I4mm Pb2ZrTiO6(110) [perovskite (100)] on Fd-3m TiW(110) [bcc (110)] by ML-r²SCAN+rVV10 (remark: this method failed a lab check) => work of separation 2.67 J/m²
tetragonal NaBaTeF [P4/nmm, tetragonal] by ML-r²SCAN+rVV10 => static dielectric constant 10.0
KSrS4 [P4/nbm] by ML-r²SCAN+rVV10 => predicted band gap 1.55 eV
triclinic CdC12N2H10S2 (100) surface [P-1, triclinic], from the bulk band edges by ML-hybrid DFT (HSE06) => ionization potential 6.23 eV
tetragonal ordered Hf0.5Ti0.5Pt2Zn [P4/mmm, tetragonal] by ML-r²SCAN+rVV10 => shear modulus 70 GPa
TiSi2(021) [Cmcm]/Ga2Te5(101) interface by ML-r²SCAN+rVV10 with HSE06 band edges (remark: this method failed a lab check) => electron barrier 0.59 eV
PtTe2 [C2/m], (20-1) surface by ML-rev-vdW-DF2 => work function 4.71 eV
tetragonal Ba3Be6B6Sb2O21 [I-4m2, tetragonal], beryllium-site vacancy (V_Be), optimal growth conditions for forming the defect by ML-r²SCAN with HSE06 band edges (remark: further charges may be stable) => formation energy with Fermi level in mid gap 1.48 eV